Machine-learned estimates follow: all values approximate what the named method would give, and none is a calculation or measurement. Some random noise has been added.

[ML-estimated HSE06] The interstitial trapping energy for Si (Fd-3m) containing an interstitial Zn atom attached to the dopant-decorated vacancy SeV (remark: all defects neutral) is about 4.7 eV.
Note on the nearest-neighbour pair of one Mn atom in place of a host Si atom and the Zr-on-Ge substitution in SiGe (F-43m): pair stabilization energy (energy saved by combining two neutral defects into a neutral complex) with ML-estimated HSE06 is 2.2 eV.
Note on a single Sb atom replacing Ge as a nearest neighbour of Co at a site normally held by Ge in SiGe, ordered as zinc blende (the real alloy is random): pair dissociation energy (energy needed to split the neutral pair into isolated neutral defects) with ML-estimated HSE06 is 1.4 eV.
The table lists the ML-estimated HSE06 defect binding energy (pair and separate parts all uncharged, positive means bound) for the nearest-neighbour pair of Fe occupying one Si site and an extra Mn atom between lattice sites in SiGe (F-43m) as 2.0 eV.
For a single Ga3V defect in Ge (Fd-3m), the ML-estimated HSE06 total association energy (energy released when the vacancy and all dopants come together, all species neutral) is 1.61 eV.
In ML-estimated HSE06, the pair binding strength (energy by which the neutral pair lies below its separate neutral constituents) associated with interstitial Al directly beside the Sc_Ge substitutional defect in SiGe (F-43m) is 3.81 eV.
At the ML-estimated HSE06 level, the pair binding energy (neutral charge states, negative if unbound) for a complex of the Nb-on-Si substitution and Li at an interstitial site at nearest-neighbour separation in silicon is 1.3 eV.
